Machine-learning estimates, not calculations

With ML-estimated hybrid DFT (HSE06), we obtain for a defect pair of interstitial copper and a germanium atom occupying a silicon lattice site in α-quartz O2Si (P3_221) a complex binding energy ((Ge_{Si}–Cu_{i})^{2+} formed from Ge_{Si}^{0} + Cu_{i}^{2+}, isolated defects minus complex) of 0.04 eV. Calculations on C on Zn's site next to Hf on Zn's site in wurtzite ZnO (P63mc) with ML-estimated hybrid DFT (HSE06) (remark: shallow levels aren't counted) yield a (1+/2+) charge transition level below the CBM of 0.29 eV. With estimated hybrid DFT (HSE06), we obtain for a defect pair of interstitial vanadium and a carbon atom occupying an oxygen lattice site in cubic O3Y2 a complex binding energy ((C_{O}–vanadium_{i})^{3+} formed from C_{O}^{1+} + vanadium_{i}^{2+}, isolated defects minus complex) of 1.03 eV. Calculations on a defect pair of a strontium atom occupying a silicon lattice site and a chlorine atom occupying a nitrogen lattice site in sinoite (N2OSi2) with ML-hybrid DFT (HSE06) yield a complex binding energy (E_F at the CBM, isolated defects minus complex) of -0.64 eV. With ML-predicted DFT (r2SCAN), we obtain for Vac_{Si}-mediated Sb_{Si} diffusion in Si (+2 charge state) a migration barrier of 1.6 eV. With ML-estimated hybrid DFT (HSE06), we obtain for a defect pair of a copper atom occupying a gallium lattice site and a silver atom occupying a gallium lattice site in AsGa a complex binding energy (neutral pair from neutral constituents, isolated defects minus complex) of 0.3 eV. Calculations on iron interstitial migration in MgO (+1 charge state) with surrogate DFT (r2SCAN) yield a migration barrier of 0.25 eV. With estimated hybrid DFT (HSE06), we obtain for a defect pair of interstitial potassium and oxygen at a substitutional site in Ge (remark: shallow levels aren't counted) a (0/1+) charge transition level above the VBM of 0.39 eV. With estimated hybrid DFT (HSE06), we obtain for Vac_{S}-mediated F_{S} diffusion in SZn (F-43m) (zinc-blende, +3 charge state) a migration barrier of 1.71 eV. Calculations on F on O's site next to interstitial Fe in rutile GeO2 (P42/mnm) with ML-hybrid DFT (HSE06) yield a complex binding energy ((F_{O}–Fe_{i})^{4+} formed from F_{O}^{1+} + Fe_{i}^{3+}, isolated defects minus complex) of -1.14 eV. Calculations on a defect pair of interstitial copper and an iodine atom occupying an oxygen lattice site in monoclinic HfO2 with surrogate hybrid DFT (HSE06) yield a complex binding energy ((I_{O}–Cu_{i})^{2+} formed from I_{O}^{1+} + Cu_{i}^{1+}, isolated defects minus complex) of 0.34 eV. With ML-estimated hybrid DFT (HSE06), we obtain for Hf on Ti's site next to Nb on Ti's site in rutile TiO2 (P42/mnm) (remark: shallow levels aren't counted) a (0/1+) charge transition level above the VBM of 3.15 eV. With ML-predicted hybrid DFT (HSE06), we obtain for a defect pair of a sodium atom occupying a strontium lattice site and a boron atom occupying a titanium lattice site in antiferrodistortive O3SrTi a complex binding energy ((B_{Ti}–Na_{Sr})^{2-} formed from B_{Ti}^{1-} + Na_{Sr}^{1-}, isolated defects minus complex) of -0.1 eV. With ML-DFT (r2SCAN), we obtain for antimony interstitial migration in AlAs (-1 charge state) a migration barrier of 0.94 eV. With ML-hybrid DFT (HSE06), we obtain for molybdenum interstitial migration in In2O3 (Ia-3) (bixbyite, +2 charge state) a migration barrier of 1.88 eV. With ML-estimated hybrid DFT (HSE06), we obtain for a defect pair of a germanium atom occupying a silicon lattice site and a gold atom occupying a carbon lattice site in 4H-CSi a complex binding energy ((Au_{C}–Ge_{Si})^{0} formed from Au_{C}^{0} + Ge_{Si}^{0}, isolated defects minus complex) of 0.21 eV.